ML-r2SCAN+rVV10 predicts that Bi₂Se₂S (R-3m) (calculated at 300 K) has a lattice thermal conductivity κ_pure of isotopically pure material of 2.45 W/(m K). ML-r2SCAN+rVV10 predicts that (O₂)BiF₆ (P-1) (calculated at 300 K) has a lattice thermal conductivity κ_pure of isotopically pure material of 1.14 W/(m K). ML-DFT-r2SCAN gives KAlW₂S₈ (P2/c) (calculated at 300 K) a lattice thermal conductivity κ_pure of isotopically pure material of 0.77 W/(m K). ML-DFT-r2SCAN gives Sr3AsN (Pnma) (at 300 K) a lattice thermal conductivity κ_pure of isotopically pure material of 1.63 W/(m K). ML-DFT-r2SCAN predicts that InHfTaO₆ (P4₂nm) (calculated at 300 K) has a lattice thermal conductivity κ_pure of isotopically pure material of 11.4 W/(m K). ML-r2SCAN+D4 predicts that Sr₂Mg₃S₅ (Cmcm) (temperature: 300) has an isotopically pure average lattice thermal conductivity at room temperature (r2SCAN, BTE) of 2.20 W/(m K). ML-DFT-r2SCAN predicts that TlAuUSe3 (P-1) (temperature: 300) has an isotopically pure average lattice thermal conductivity at room temperature (r2SCAN, BTE) of 0.55 W/(m K). ML-DFT-r2SCAN gives K₂CaSnS₄ (I-42m) an isotopically pure average lattice thermal conductivity at room temperature (r2SCAN, BTE) of 1.36 W/(m K). ML-DFT-r2SCAN predicts that AgCuAl₂S₄ (I-4) (temperature: 300) has an isotopically pure average lattice thermal conductivity at room temperature (r2SCAN, BTE) of 2.26 W/(m K). ML-r2SCAN+rVV10 predicts that Zn₅TeS₄ (I-4m2) has an isotopically pure average lattice thermal conductivity at room temperature (r2SCAN, BTE) of 13.3 W/(m K). ML-r2SCAN+rVV10 gives Ca5As2P6 (C2/m) (temperature: 300) an isotopically pure average lattice thermal conductivity at room temperature (r2SCAN, BTE) of 4.7 W/(m K). ML-DFT-r2SCAN predicts that Mg₃HgTe₈ (R-3) has an isotopically pure average lattice thermal conductivity at room temperature (r2SCAN, BTE) of 1.06 W/(m K).